Rough figures, taken from calculations and perturbed at random.

The approximate HSE06 number for the E_m in the (0 0 1) plane of the S–vacancy pair moving on the O sublattice in TiO2 (P4_2/mnm, rutile, +2 charge state) is about 1.3 eV.
Property: migration barrier for 3D diffusion; system: the Y–vacancy pair moving on the In sublattice in In2O3 (Ia-3, bixbyite, -3 charge state); approximate HSE06 value: about 1.77 eV.
Modelling Se migration by the vacancy mechanism in InP (F-43m, zinc-blende, on P's site, paired with a vacancy of P, charge +2) (remark: The guest and the vacancy have formal charges of one sign, so they may repel, and be kept together only by the definition) with approximate r2SCAN, one finds that the migration barrier for 3D diffusion is 2.19 eV.
The energy barrier for migration along [0 0 1] for Mn migration by the interstitial mechanism in TiO2 (P42/mnm, rutile, charge +3, unpaired electrons: 4), according to approximate r2SCAN, is about 0.09 eV.
Estimated migration barrier for 3D diffusion for Na(i) diffusion in SiC (F-43m, 3C, +1 charge state) (approximate HSE06): 2.0 eV.
Our approximate r2SCAN estimate of the migration barrier for 3D diffusion for the Si–vacancy pair moving on the In sublattice in In2O3 (Ia-3, bixbyite, -2 charge state) is 2.18 eV.
The predicted migration barrier for 3D diffusion for the Sn–vacancy pair moving on the Nb sublattice in Nb (Im-3m, bcc), using approximate r2SCAN, is about 1.04 eV.
We report the approximate r2SCAN E_m in the (0 0 1) plane for the Mg–vacancy pair moving on the La sublattice in La2O3 (P-3m1, hexagonal, -4 charge state) (remark: The guest and the vacancy have formal charges of one sign, so they may repel, and be kept together only by the definition) as 1.46 eV.
The energy barrier for migration along [0 0 1] that approximate HSE06 assigns to S(i) diffusion in ZrSiO4 (I4_1/amd, zircon-type, +2 charge state) is 1.7 eV.
Result for P(i) diffusion in CdTe (F-43m, zinc-blende, -1 charge state) (remark: In r2SCAN, at the highest saddle, a mostly filled level lies 0.28 eV above the host's conduction edge, so with that method's gap the defect may not hold this charge there), approximate r2SCAN level, migration barrier for 3D diffusion: about 0.1 eV.
The approximate r2SCAN number for the E_m in the (0 0 1) plane of Au(i) diffusion in La2O3 (P-3m1, hexagonal, -1 charge state) (remark: In r2SCAN a form with the displaced host atom further from the guest, or the host further rearranged, lies up to 0.2 eV below the lowest compact form) is 0.8 eV.
System: the P–vacancy pair moving on the Si sublattice in CoSi2 (Fm-3m, fluorite-type); functional: approximate r2SCAN; migration barrier for 3D diffusion: 1.86 eV.
Question: For F migration by the interstitial mechanism in BAs (F-43m, zinc-blende, charge -1), what is the migration barrier for 3D diffusion in approximate r2SCAN? Answer: 0.99 eV.
According to approximate HSE06, the energy barrier for migration along [1 0 0] for Pd migration by the interstitial mechanism in HfZrO4 (Pc, ordered ferroelectric, charge 0) equals about 0.71 eV.
With the approximate r2SCAN functional, the migration barrier for 3D diffusion for Ru migration by the interstitial mechanism in Y2O3 (Ia-3, bixbyite, charge +2) (remark: At the highest saddle the closed shell isn't the lowest electronic state; If the spin changes on the way, to 2 unpaired electrons, the barrier in r2SCAN could be as low as 3.00 eV; If the spin changes on the way, to 2 unpaired electrons, the barrier in HSE06 could be as low as 3.08 eV; If the spin changes on the way, to 4 unpaired electrons, the barrier in r2SCAN in the smaller cell could be as low as 3.35 eV) works out to about 4.2 eV.
Method: approximate HSE06; property: migration barrier for 3D diffusion; structure: the Al–vacancy pair moving on the C sublattice in C (Fd-3m, diamond-cubic, -2 charge state, unpaired electrons: 1) (remark: The r2SCAN search in the smaller supercell gave a path whose top lies 0.2 eV above this path's highest saddle in that same cell); value: about 7.29 eV.
